Properties predicted by machine learning for materials that may not exist:

formula & theory & remark & static relative permittivity ε$_{r}$ \\
\hline
amorphous strontium tantalum oxynitride (Ta/(Sr+Ta) = 0.22, N/(N+O) = 0.32) & ML-r²SCAN & a learned potential made the glass & 14.4 \\